Estimates for ideal, clean interfaces

We ran estimated r²SCAN+rVV10 on Fm-3m Pd(100) on P63/mmc Pm(0001) and found that its interface separation energy is 4.35 J/m2. When calcium titanate (100) [Pnma] covered by Co2FeAl (110) [Fm-3m] is calculated with estimated r²SCAN+rVV10 (remark: this method failed a lab check: work of separation), the interface separation energy is 1.44 J/m2.